Compound	Symmetry	Theory	Result
Sr3GeN	Pm-3m, #221	ML-r2SCAN+rVV10	bulk elastic modulus 49.6 GPa
VTe2/1L-MoTe2 contact	-	ML-r2SCAN+rVV10	unrelaxed interfacial cleavage energy 0.31 J/m2